# Approximate values from a learned model for possibly hypothetical materials (not first-principles results)

BaLu2Te4 (space group Pnma, orthorhombic) by ML-r²SCAN+rVV10 → phonon zero-point energy E_ZP 17.7 meV atom⁻¹
ZnWSbO6 (space group P-31c, trigonal) by ML-r2SCAN → phonon zero-point energy E_ZP 66.1 meV atom⁻¹
YMnAs (space group Pnma, orthorhombic) by ML-r2SCAN → phonon zero-point energy E_ZP 28.9 meV atom⁻¹
Ac3La2P5S20 (space group P212121, orthorhombic) by ML-r2SCAN → phonon zero-point energy E_ZP 45.7 meV atom⁻¹
TaGe4 (space group C2/m, monoclinic) by ML-r2SCAN → phonon zero-point energy E_ZP 30.4 meV atom⁻¹
SnTh2Se5 (space group C2/c, monoclinic) by ML-r2SCAN → phonon zero-point energy E_ZP 20.9 meV atom⁻¹
CuCoV2O7 (space group C2, monoclinic) by ML-r²SCAN+U → phonon zero-point energy E_ZP 70.0 meV atom⁻¹
YO3 (space group R-3m, rhombohedral) by ML-r2SCAN → phonon zero-point energy E_ZP 65.4 meV atom⁻¹
NaLa3ScS3F7 (space group P21/c, monoclinic) by ML-r2SCAN → phonon zero-point energy E_ZP 41.5 meV atom⁻¹
LiNbO3 (space group R-3, rhombohedral) by ML-r2SCAN → phonon zero-point energy E_ZP 68.0 meV atom⁻¹
CsHoSe2 (space group P63/mmc, hexagonal) by ML-r²SCAN+rVV10 → phonon zero-point energy E_ZP 20.2 meV atom⁻¹
YBi3Te3O3 (space group Cm, monoclinic) by ML-r²SCAN+rVV10 → phonon zero-point energy E_ZP 31.7 meV atom⁻¹
Ca8Be4Se3S9 (space group Cc, monoclinic) by ML-r²SCAN+rVV10 → phonon zero-point energy E_ZP 44.8 meV atom⁻¹
KCa12Si4O18(SeO4)2F (space group R-3m, rhombohedral) by ML-r2SCAN → phonon zero-point energy E_ZP 72.4 meV atom⁻¹
CaVOF4 (space group Fdd2, orthorhombic) by ML-r²SCAN+U → phonon zero-point energy E_ZP 58.1 meV atom⁻¹
Sn2(PbN2)Cl2 (space group C2/m, monoclinic) by ML-r2SCAN → phonon zero-point energy E_ZP 40.3 meV atom⁻¹
MnTc2O6 (space group P-31m, trigonal) by ML-r²SCAN+U → phonon zero-point energy E_ZP 69.0 meV atom⁻¹
Cs3Sb2Cl9 (space group P63/mmc, hexagonal) by ML-r²SCAN+rVV10 → phonon zero-point energy E_ZP 21.2 meV atom⁻¹
Ag2Ti6O13 (space group C2/m) by ML-r2SCAN → phonon zero-point energy E_ZP 67.4 meV atom⁻¹
Zr2MoO4(VO4)2 (space group Pbcn, orthorhombic) by ML-r2SCAN → phonon zero-point energy E_ZP 72.3 meV atom⁻¹
La2MoTe3O12 (space group Pnma, orthorhombic) by ML-r2SCAN → phonon zero-point energy E_ZP 62.1 meV atom⁻¹
In2WO6 (space group P42/mnm) by ML-r2SCAN → phonon zero-point energy E_ZP 66.1 meV atom⁻¹
CrThS6 (space group Pm) by ML-r²SCAN+rVV10 → phonon zero-point energy E_ZP 42.3 meV atom⁻¹
FeV2Te2O10 (space group P-1, triclinic) by ML-r²SCAN+U → phonon zero-point energy E_ZP 69.2 meV atom⁻¹